Estimates, from a fitted model

For each compound: ML-estimated melting point T_m [K]; ML-estimated atomic volume [Å³/atom]; ML-estimated shear modulus μ [GPa]; ML-estimated thermal conductivity [W/mK]; ML-estimated θ_D [K]
K2ZnSi5O12, 1330, 14.30, 29.9, 2.04, 449
Ti2N2S, 2144, 12.25, 89, 8.6, 610
Ge0.97Si0.03O2, 1357, 12.41, 43.6, 16.5, 443
LaK₃Br₆, 895, 36.8, 6.7, 0.71, 146
Na₂SrF₄, 1215, 14.45, 27.3, 3.58, 399
bromine monofluoride, 250, 21.9, 6.0, 1.32, 144
La26Fe8Al9, 944, 28.1, 18.8, 0.98, 180
BiSF, 936, 20.1, 22.4, 1.26, 197
CaNaP, 1478, 23.4, 30.8, 3.47, 409
NbNi₂Sb, 1563, 14.58, 47.7, 12.5, 227
selenium tetrafluoride (P2₁2₁2₁), 254, 15.61, 7.1, 1.28, 186
RbBaCl₃, 1037, 35.1, 9.2, 1.04, 175
SeI₄, 382, 40.2, 5.3, 0.62, 103
AlRh₃SSb₂, 1369, 17.64, 58, 8.1, 293
Cd₁₇Sb₂, 556, 22.9, 12.7, 26.7, 144
lutetium bromide, 1227, 33.2, 9.2, 1.48, 136